# Predictions of a model fitted to DFT for real and hypothetical materials

- MgCO₃(101̄4)/Pt(111) interface: ML-r2SCAN+rVV10 with HSE06 band edges n-SBH 3.7 eV
- SnO2-ended BaSnO₃(001)/Na(110) interface: ML-r2SCAN+rVV10 with HSE06 band edges n-SBH -0.7 eV
- KBr(001)/Ir(001) interface: ML-r2SCAN+rVV10 with HSE06 band edges n-SBH 2.6 eV
- Na(110) on ZrSiO4(100) (zircon structure): ML-r2SCAN+rVV10 with HSE06 band edges n-SBH 1.1 eV
- SnO₂(110)/W(110) interface: ML-r2SCAN+rVV10 with HSE06 band edges n-SBH -0.4 eV
- Ta₂O₅(100)/Nb(110) interface: ML-r2SCAN+rVV10 with HSE06 band edges n-SBH 0.8 eV
- Nb₂O₅(111)/Tl(0001) interface: ML-r2SCAN+rVV10 with HSE06 band edges n-SBH 0.5 eV
- NiAl(110) on Pb-ended PbTiO3(100) (tetragonal perovskite structure): ML-r2SCAN+rVV10 with HSE06 band edges n-SBH 1.0 eV
- BaWO₄(001)/Sn(100) interface: ML-r2SCAN+rVV10 with HSE06 band edges n-SBH 2.1 eV
- TiO2-ended BaTiO₃(001)/Au(001) interface: ML-r2SCAN+rVV10 with HSE06 band edges n-SBH 0.4 eV
- AlN(101̄0)/Cr(110) interface: ML-r2SCAN+rVV10 with HSE06 band edges n-SBH 2.8 eV
- Sr₂TiO₄(001)/Au(111) interface: ML-r2SCAN+rVV10 with HSE06 band edges n-SBH 2.1 eV
- Ag(111) on MgF2(110) (rutile structure): ML-r2SCAN+rVV10 with HSE06 band edges n-SBH 2.8 eV
- LiF(110)/Pd(001) interface: ML-r2SCAN+rVV10 with HSE06 band edges n-SBH 6.4 eV
- Mg-ended KMgF₃(001)/CuPd(110) interface: ML-r2SCAN+rVV10 with HSE06 band edges n-SBH 4.9 eV
- MgGa₂O₄(001)/Bi(0001) interface: ML-r2SCAN+rVV10 with HSE06 band edges n-SBH 1.6 eV
- Mg(0001) on CaSnO3(001) (orthorhombic perovskite structure): ML-r2SCAN+rVV10 with HSE06 band edges n-SBH 0.0 eV
- brookite-type TiO₂(110)/Mg(0001) interface: ML-r2SCAN+rVV10 with HSE06 band edges n-SBH 0.2 eV
- Cu(001) on CaF2(110) (fluorite structure): ML-r2SCAN+rVV10 with HSE06 band edges n-SBH 4.2 eV
- Pt3Sn(111) on ZrO2(001) (tetragonal zirconia structure): ML-r2SCAN+rVV10 with HSE06 band edges n-SBH 1.6 eV
- Ru(0001) on Li2SiO3(100) (lithium metasilicate structure): ML-r2SCAN+rVV10 with HSE06 band edges n-SBH 3.3 eV
- SnO(001)/Pd(001) interface: ML-r2SCAN+rVV10 with HSE06 band edges n-SBH 0.0 eV
- ZnTiO₃(101̄4)/Pd(001) interface: ML-r2SCAN+rVV10 with HSE06 band edges n-SBH 1.9 eV
- LaPO₄(001)/In(101) interface: ML-r2SCAN+rVV10 with HSE06 band edges n-SBH 2.8 eV
- KBr(110)/Pd(111) interface: ML-r2SCAN+rVV10 with HSE06 band edges n-SBH 2.5 eV
- Zr(0001) on GeO2(0001) (quartz structure): ML-r2SCAN+rVV10 with HSE06 band edges n-SBH 0.9 eV
- Al₂SiO₅(001)/K(110) interface: ML-r2SCAN+rVV10 with HSE06 band edges n-SBH 2.0 eV
- YAlO₃(100)/CuAu(101) interface: ML-r2SCAN+rVV10 with HSE06 band edges n-SBH 3.6 eV
- LaAlO₃(101̄0)/Pb(111) interface: ML-r2SCAN+rVV10 with HSE06 band edges n-SBH 1.6 eV
- KCl(110)/K(110) interface: ML-r2SCAN+rVV10 with HSE06 band edges n-SBH 0.9 eV
- Co(0001) on Si3N4(0001) (α-silicon nitride structure): ML-r2SCAN+rVV10 with HSE06 band edges n-SBH 3.9 eV
- CaZrO₃(001)/Ti(0001) interface: ML-r2SCAN+rVV10 with HSE06 band edges n-SBH 0.8 eV